Approximate values from a learned model for known or invented materials.

1. PrBiHf$_2$O$_7$ in Cc, monoclinic, (100) surface, from the bulk band edges: ML-HSE06 (remark: 4f levels left out) IP 6.47 eV
2. CsRbMgCl$_4$ in C2/c, monoclinic, (010) surface, from the bulk band edges: ML-HSE06 IP 7.48 eV
3. NaYZrO$_4$ in Pbcm, orthorhombic, (211) surface, from the bulk band edges: ML-HSE06 IP 6.75 eV
4. Sr$_3$CaSi$_2$ in Ibam, orthorhombic, (110) surface, from the bulk band edges: ML-HSE06 IP 2.48 eV
5. HfV$_3$O$_9$ in Cc, monoclinic, (010) surface, from the bulk band edges: ML-r2SCAN IP 6.79 eV
6. H$_4$Ru$_2$C$_5$ in P2, monoclinic, (001) surface, from the bulk band edges: ML-r2SCAN IP 4.14 eV
7. KNdCr$_2$O$_8$ in C2/m, monoclinic, (001) surface, from the bulk band edges: ML-r2SCAN (remark: 4f levels left out) IP 6.14 eV
8. Zn$_2$Zr$_3$O$_8$ in C2/m, monoclinic, (100) surface, from the bulk band edges: ML-r²SCAN+U IP 6.88 eV
9. SrMn$_2$F$_6$ in P$\bar{3}$1m, trigonal, (10$\bar{1}$0) surface, from the bulk band edges: ML-r²SCAN+U IP 5.73 eV
10. Ca(O$_2$)Br in C2/m, monoclinic, (001) surface, from the bulk band edges: ML-HSE06 IP 7.39 eV
11. Fr2CsScF6 (331) surface in Fm-3m, from the bulk band edges: ML-HSE06 IP 8.32 eV
12. AgCuSO$_4$ in I$\bar{4}$, tetragonal, (110) surface, from the bulk band edges: ML-r2SCAN IP 5.85 eV
13. TlYF$_4$ in Pnma, orthorhombic, (101) surface, from the bulk band edges: ML-r2SCAN IP 6.41 eV
14. RhOF in P4/nmm, tetragonal, (111) surface, from the bulk band edges: ML-HSE06 IP 7.08 eV
15. KTaNbBS8 in P1, (1-10) surface, from the bulk band edges: ML-r2SCAN IP 5.26 eV
16. Rb$_2$LiTeCl$_6$ in C2/m, monoclinic, (100) surface, from the bulk band edges: ML-r²SCAN+U IP 5.68 eV
17. Te$_2$O$_2$F$_3$ in R$\bar{3}$, rhombohedral, (01$\bar{1}$2) surface, from the bulk band edges: ML-r2SCAN IP 7.02 eV
18. Sr2Si3O8 in P21, (011) surface, from the bulk band edges: ML-HSE06 IP 6.58 eV
19. Sr$_2$As$_7$I in P2$_1$3, cubic, (100) surface, from the bulk band edges: ML-HSE06 IP 5.19 eV
20. Mg$_2$InPN$_4$ in Pmn2$_1$, orthorhombic, (010) surface, from the bulk band edges: ML-r2SCAN IP 4.61 eV
21. corundum-type Cr$_2$O$_3$, (0001) surface, from the bulk band edges: ML-r²SCAN+U IP 5.19 eV
22. YAgZrS$_4$ in Imma, orthorhombic, (001) surface, from the bulk band edges: ML-r2SCAN IP 5.67 eV
23. Hg$_2$As$_3$Cl in I$\bar{4}$, tetragonal, (110) surface, from the bulk band edges: ML-HSE06 IP 5.59 eV
24. Li2Si3O7 in Pbcm, (021) surface, from the bulk band edges: ML-HSE06 IP 8.60 eV